Within ML-r2SCAN+U, NaFeSb2S7 in Pna2_1 is found to have a magnon bandwidth of 60 meV.
the hafnium indium boride Hf3InB in Pm-3m was studied in ML-r²SCAN, where its lowest plasmon equals 12 eV.
Within ML-r2SCAN+rVV10 shifted to the HSE06 gap, C4H2CsV3O4 in P2_1/c is found to have an onset of direct absorption at 10 per μm of 2.0 eV.
Within ML-r²SCAN, Ir15Al4Sn in P4/mmm is found to have a daylight through a 10 nm film of 12 %.
Within ML-HSE06+D3, the sodium aluminum gallium selenide NaAl2GaSe3 in Pnnm is found to have a magnetic moment of 0.00 μB/atom.
the Nb-Ru-Au compound Nb6RuAu in Pm-3 was studied in ML-r²SCAN, where its daylight through a 10 nm film equals 12 %.
the cadmium manganese selenide Cd3MnSe4 in I-42m was studied in ML-r²SCAN, where its distance to the next valence band of its spin equals 0.01 eV.
Within ML-r²SCAN, Be2SnSiP4 in I-4 is found to have a distance to the next valence band of 0.00 eV.
Within ML-r²SCAN, Mg3Si4Ni6Ge2 in P4/m is found to have a lowest plasmon of 18 eV.
Within ML-HSE06 + spin-orbit coupling, the MgS/In0.1875Al0.625Ga0.1875As heterojunction, strained to Si0.25Ge0.75 (001) is found to have a predicted first layer's gap of 4.4 eV.
Within ML-r2SCAN+rVV10, the barium iridium oxide Ba4Ir2O in I4/mmm is found to have a transverse sound speed of 1.6 km/s.
Within ML-r²SCAN, the Y-Ni-In compound Y3Ni4In in P4/mmm is found to have an interband ε2 (0.75 eV) of 38.
SbOCl2 in C2/m (temp. 300 K) was studied in ML-r2SCAN+rVV10, where its lattice thermal diffusivity equals 1.4 mm²/s.
Within ML-r²SCAN, the Sr-Zn-Sn compound Sr3Zn2Sn4 in C2/m is found to have a longitudinal sound speed of 3.8 km/s.
the cobalt nickel arsenide Co2Ni3As2 in Ibam was studied in ML-r²SCAN, where its size of the spin polarisation at Fermi level equals 0 %.
the zinc hafnium sulfide ZnHf2S4 in P-3m1 was studied in ML-r²SCAN, where its reflectance (550 nm) equals 18 %.
Within ML-r2SCAN+rVV10, the neutral gallium vacancy in gallium antimonide GaSb in F-43m (at the Ga-rich extreme) is found to have a unrelaxed formation energy of 2.7 eV.
Within ML-r2SCAN+rVV10 with HSE06 band edges, P63/mmc Mg(0001) on Fm-3m KBr(100) (remark: this method failed a lab check) is found to have a hole barrier of 3.6 eV.
the Ca-Zn-Sn compound Ca6Zn2Sn in Immm was studied in ML-r²SCAN, where its highest plasma frequency equals 2.5 eV.
Within ML-r²SCAN, NH4Ti3O4(BO4) in P-1 is found to have a hydrostatic bulk modulus of 60 GPa.
ErMn2Cr2S3O3 in P-1 was studied in ML-r²SCAN (remark: 4f levels left out), where its gap slope with pressure equals -19 meV/GPa.
Within ML-r²SCAN, the hafnium gallium phosphide Hf2GaP in Cmcm is found to have a lowest plasmon of 19 eV.
ZrO2(110) [Fm-3m] on ScAlN2(110) [Pmc2_1] [wurtzite (10-10)] was studied in ML-r2SCAN+rVV10, where its interface dipole equals -0.3 eV.
the cesium magnesium bromide Cs4MgBr6 in R-3c was studied in ML-r2SCAN + spin-orbit coupling, where its conduction spin splitting equals 0 meV.